Surrogate-model predictions

- P4/nmm LaCuOSe(101) on I-42d CuGaS2(110): surrogate r²SCAN+rVV10 work per unit area to separate the interface into two free surfaces 0.57 J/m²
- cubic HfRu(110) on top of cubic GaN(100): surrogate r²SCAN+rVV10 (remark: this method failed a lab check: work of separation) work per unit area to separate the interface into two free surfaces 4.9 J/m²
- B2 HoRh(111) on top of rhombohedral RbLuS$_2$(0001): surrogate r²SCAN+rVV10 (remark: this method failed a lab check: work of separation) work per unit area to separate the interface into two free surfaces 0.43 J/m²
- Fd-3m MgSc2S4(100) on I4/mcm Ba3SiO5(001): surrogate r²SCAN+rVV10 work per unit area to separate the interface into two free surfaces 1.45 J/m²
- L10 NbIr(110) on top of orthorhombic V$_6$Si$_5$(010): surrogate r²SCAN+rVV10 work per unit area to separate the interface into two free surfaces 4.86 J/m²
- tetragonal K$_2$MgH$_4$(001) on top of hexagonal MnTe(10$\bar{1}$0): surrogate r²SCAN+rVV10 work per unit area to separate the interface into two free surfaces 0.29 J/m²
- F-43m InP(111)A on R-3m Sb2Te3(0001): surrogate r²SCAN+rVV10 work per unit area to separate the interface into two free surfaces 0.48 J/m²
- RuAl(110) on Mo2N(101) (anti-anatase structure): surrogate r²SCAN+rVV10 (remark: this method has passed no lab check, and failed one on pairs that react) reversible work per unit area to separate the interface into two free surfaces 3.98 J/m²
- tetragonal Mo$_3$B$_2$(110) on top of cubic V$_3$Sb(110): surrogate r²SCAN+rVV10 work per unit area to separate the interface into two free surfaces 6.44 J/m²
- orthorhombic MgSiN$_2$(100) on top of orthorhombic Na$_2$PtO$_2$(011): surrogate r²SCAN+rVV10 work per unit area to separate the interface into two free surfaces 1.71 J/m²
- tetragonal Ba$_3$SiO$_5$(112) on top of tetragonal Ba$_2$OTe(001): surrogate r²SCAN+rVV10 work per unit area to separate the interface into two free surfaces 0.35 J/m²
- Fm-3m BaS(100) on Pm-3m SrTiO3(100): surrogate r²SCAN+rVV10 work per unit area to separate the interface into two free surfaces 0.72 J/m²